These calculated values have been blurred a little, so none is exact.

The approximate hybrid DFT (HSE06) functional places the impurity energy at the interface relative to the Si interior for the Si-on-Si₀.₇₅Ge₀.₂₅(001) heterojunction with Sb incorporated on an interfacial Ge or Si lattice site (1.66×10¹⁴ per cm²) (remark: the alloy is an ordered stand-in) at about 0.00 eV.
For a system consisting of substitutional Be on the Si site at the GaP/Si(001) interface (1.69×10¹⁴ per cm²), the approximate DFT (r2SCAN) impurity energy at the interface relative to the Si interior is about -1.05 eV.
Approximate hybrid DFT (HSE06) | substitutional Tl on the Si site at the GaP/Si(001) interface (1.69×10¹⁴ per cm²) | impurity energy at the interface relative to the Si interior | about -0.75 eV
With exchange and correlation described by approximate DFT (r2SCAN), the impurity segregation energy (interface minus bulk Si₀.₇₅Ge₀.₂₅) for F_i at the Si₀.₇₅Ge₀.₂₅/Si(110) heterointerface (0.6×10¹⁴ per cm²) (remark: the alloy is an ordered stand-in) is about 0.02 eV.
In approximate DFT (r2SCAN), the impurity segregation energy (interface minus bulk Al₀.₅Ga₀.₅As) associated with interfacial In occupying Al or Ga lattice sites in the Al₀.₅Ga₀.₅As/GaAs(001) heterostructure (1.56×10¹⁴ per cm²) is about 0.06 eV.
At the approximate DFT (r2SCAN) level, the impurity segregation energy (interface minus bulk AlN) for H_i at the AlN/GaN(0001) heterointerface (2.85×10¹⁴ per cm²) is about -0.02 eV.
For a system consisting of Ge on (001)-oriented Si₀.₂₅Ge₀.₇₅ with Pb occupying Ge or Si lattice sites at the interface (0.79×10¹⁴ per cm²) (remark: the alloy is an ordered stand-in), the approximate DFT (r2SCAN) impurity segregation energy (interface minus bulk Si₀.₂₅Ge₀.₇₅) is -0.01 eV.
In the approximate DFT (r2SCAN) description of interfacial Sc occupying Ga or In lattice sites in the In₀.₂₅Ga₀.₇₅N/GaN(0001) heterostructure (2.85×10¹⁴ per cm²) (remark: a nearly equal site gives another shift), the impurity segregation energy (interface minus bulk In₀.₂₅Ga₀.₇₅N) is about -0.04 eV.
For Cu_i at the GaP/Si(001) heterointerface (0.84×10¹⁴ per cm²), we find the approximate DFT (r2SCAN) impurity energy at the interface relative to the Si interior to be 0.02 eV.
With exchange and correlation described by approximate DFT (r2SCAN), the impurity segregation energy (interface minus bulk Si₀.₇₅Ge₀.₂₅) for C in place of Ge or Si at the interface of Si0.75Ge0.25 on Si(001) (1.69×10¹⁴ per cm²) (remark: the alloy is an ordered stand-in) is about -0.11 eV.
